formula; space group; method; ρ_0 × λ [×10⁻¹⁶ Ω m²]
Co6CrSc; P4/mmm; ML-r2SCAN; 12.6
FeRe4Sc5; P4/mmm; ML-r2SCAN; 10.2
PtRhSc3; P21/m; ML-r2SCAN; 23.2
AlN2Ti4; Cmcm; ML-r2SCAN; 17.6
BaNiRhZn; I-4m2; ML-r2SCAN; 20.6
Ce2PtGa3; P63/mmc; ML-r2SCAN; 25.6
AsPtS4; C2/m; ML-r²SCAN+rVV10; 30.0
La2PtCu2; C2/m; ML-r2SCAN; 21.3
ScZn2Ga; P3; ML-r2SCAN; 22.8
NbP4Si6Ti10V; P4mm; ML-r2SCAN; 22.8
YGaCu6Si2; Pmma; ML-r2SCAN; 17.2
Ga5La4Pt2; P2/m; ML-r2SCAN; 18.4
FeGa2Si5Ta4; I-4m2; ML-r2SCAN; 37.7
InMo2Ru4Sn; I4/mmm; ML-r2SCAN; 14.6
Ca2Ga3RhSi4; P-4m2; ML-r2SCAN; 19.8
Ga4LaPd8; I4/mmm; ML-r2SCAN; 15.7
CaFe2Rh2Sr; P-4m2; ML-r2SCAN; 28.7
Al9Ni3Sc2; C2/c; ML-r2SCAN; 29.9
Mg3Pd2V4; C2/m; ML-r2SCAN; 25.8
Ni5Sc7Zr; Imm2; ML-r2SCAN; 23.9
CuGaLaRhTl; P4/nmm; ML-r2SCAN; 15.3
GaNi5Pt6; Immm; ML-r2SCAN; 10.0
GePt3Sc4Zn2; F-43m; ML-r2SCAN; 23.4
Ca3CuNi; Pmmn; ML-r2SCAN; 19.8
Al2FeGaHf3Rh2; Imm2; ML-r2SCAN; 29.8
Co4Ga2Sc3; P-3m1; ML-r2SCAN; 27.2
Bi2La5Sn2; Cmce; ML-r²SCAN+rVV10; 51.6
MgNiZn4; Pmma; ML-r2SCAN; 11.3
Fe2PtRh5Ru2Ta3; R-3m; ML-r2SCAN; 17.7
AgAu13Cu5Zn; Pm; ML-r2SCAN; 10.9
Nb2ScTa; P4/mmm; ML-r2SCAN; 7.9
Y3PdAl3; C2/m; ML-r2SCAN; 25.7